Surrogate-model predictions

Calculations on a rhombohedral PdCoO2(0001)/cubic TaC(100) stack with ML-estimated r2SCAN+rVV10 yield an ideal work of separation (W_sep) of 3.96 J/m^2. Calculations on Fm-3m ScS(100) on Fm-3m NdSb(100) with ML-estimated r2SCAN+rVV10 yield an ideal work of separation (W_sep) of 0.62 J/m^2. With ML-estimated r2SCAN+rVV10, we obtain for a TiO2(101) (P42/mnm)/monoclinic CaGa4O7(100) stack an ideal work of separation (W_sep) of 2.09 J/m^2. With ML-estimated r2SCAN+rVV10, we obtain for a monoclinic Pt3Si(10-1)/orthorhombic Sb2S3(100) stack (remark: this method failed a lab check: work of separation) an ideal work of separation (W_sep) of 1.22 J/m^2. With ML-estimated r2SCAN+rVV10, we obtain for R-3m PdCoO2(01-12) on Pnnm Pd2B(101) an ideal work of separation (W_sep) of 1.88 J/m^2. Calculations on a γ′-Cu3Al(100)/tetragonal MoSi2(101) stack with ML-estimated r2SCAN+rVV10 yield an ideal work of separation (W_sep) of 3.19 J/m^2. Calculations on Ru(0001) on SiO2(111) (α-cristobalite structure) with ML-estimated r2SCAN+rVV10 (remark: this method failed a lab check: a work of adhesion's change between two substrates) yield a separation work of 1.03 J/m^2. Calculations on a fluorite-type DyH2(111)/NaTl-type LiGa(111) stack with ML-estimated r2SCAN+rVV10 yield an ideal work of separation (W_sep) of 1.04 J/m^2. Calculations on a trigonal GeO2(10-11)/trigonal SiO2(10-11) stack with ML-estimated r2SCAN+rVV10 yield an ideal work of separation (W_sep) of 3.53 J/m^2. Calculations on Fm-3m Rh2P(110) on R-3m Sb2Te3(0001) with ML-estimated r2SCAN+rVV10 (remark: this method failed a lab check: work of separation) yield an ideal work of separation (W_sep) of 1.19 J/m^2. Calculations on Pnma SrY2O4(001) on P42/mnm MnF2(100) with ML-estimated r2SCAN+rVV10 yield an ideal work of separation (W_sep) of 1.46 J/m^2. With ML-estimated r2SCAN+rVV10, we obtain for a cubic MgPd(110)/orthorhombic Ba3P4(100) stack (remark: this method failed a lab check: work of separation) an ideal work of separation (W_sep) of 1.42 J/m^2. With ML-estimated r2SCAN+rVV10, we obtain for a tetragonal TiAl(001)/monoclinic TiO(201) stack an ideal work of separation (W_sep) of 3.2 J/m^2. With ML-estimated r2SCAN+rVV10, we obtain for R-3m Y2C(10-14) on F-43m AlSb(110) (remark: this method failed a lab check: work of separation) an ideal work of separation (W_sep) of 1.67 J/m^2. Calculations on the IrSi(011)/Au(111) interface with ML-estimated r2SCAN+rVV10 (remark: this method has passed no lab check, and failed one on pairs that react) yield a separation work of 2.36 J/m^2. With ML-estimated r2SCAN+rVV10, we obtain for a hexagonal MoC(10-10)/cubic MgAu(100) stack an ideal work of separation (W_sep) of 2.9 J/m^2. Calculations on Fddd TiSi2(010) on Fm-3m Au(111) with ML-estimated r2SCAN+rVV10 yield an ideal work of separation (W_sep) of 2.47 J/m^2. With ML-estimated r2SCAN+rVV10, we obtain for Pnma PtGe(001) on P63/mmc Hf(10-10) an ideal work of separation (W_sep) of 3.88 J/m^2. With ML-estimated r2SCAN+rVV10, we obtain for a monoclinic Ni3Sn4(001)/orthorhombic NiSi(111) stack an ideal work of separation (W_sep) of 2.8 J/m^2. Calculations on a L12 ThRh3(110)/orthorhombic perovskite SrRuO3(100) stack with ML-estimated r2SCAN+rVV10 yield an ideal work of separation (W_sep) of 3.54 J/m^2. With ML-estimated r2SCAN+rVV10, we obtain for P-6m2 WN(0001) on Pm-3m ZrRu(100) an ideal work of separation (W_sep) of 5.88 J/m^2. With ML-estimated r2SCAN+rVV10, we obtain for a trigonal Co2AlSi2(0001)/orthorhombic RbO(011) stack (remark: this method failed a lab check: work of separation) an ideal work of separation (W_sep) of 0.59 J/m^2. Calculations on a cubic Ni3Ge(100)/orthorhombic perovskite SrRuO3(010) stack with ML-estimated r2SCAN+rVV10 yield an ideal work of separation (W_sep) of 3.73 J/m^2. Calculations on a hexagonal CuS(0001)/anti-ThCr2Si2-type La2BiO2(101) stack with ML-estimated r2SCAN+rVV10 yield an ideal work of separation (W_sep) of 1.6 J/m^2.